Estimates, from a fitted model

For each compound: ML-estimated fundamental band gap [eV]; ML-estimated Debye temperature [K]
CuZn₂SbS₄ | 1.79 300
Cs₃Bi₀.₂₈Sb₁.₇₂Br₉ (space group P-3m1) | 2.47 130
Cr₀.₃ZnTe₀.₇O₄ | 2.75 420
KLuSe₂ | 3.28 230
VPS₃.₉O₀.₁ | 1.42 250
Cs₂Ag₂GeS₄ | 2.98 170
Tb4YBiS9 | 1.58 280
Se₀.₂₅S₀.₇₅ | 2.26 170
CaP₂Sn | 1.48 270
CsAuCl₄ | 2.43 110
Rb₆Dy₃AlSb₆ | 0.82 150
Ba8.007Hf2.043Sc7.749Al0.2Se24 | 1.39 240
Cr₂SnS₄ | 0.92 300
Cs₇LaSb₂Se₈ | 2.13 130
NaCd₄Ga₅O₁₂ | 3.11 370
MnPb₀.₀₈Hg₀.₉₂O₂ | 2.18 240
Ti0.98Ni0.02O2 | 3.15 750
MgBeCd₂Se₄ | 2.79 230
Lu₀.₂₁Er₀.₇₉VO₄ | 3.68 420
KEu₀.₂Fe₀.₈S₂ | 1.18 230
NdCuSe₀.₉₄S₀.₀₆O | 2.62 280
SrS₂O₇ | 7.90 290
BeIn2SiAs4 | 1.38 320
EuCd₃P₃ | 1.20 250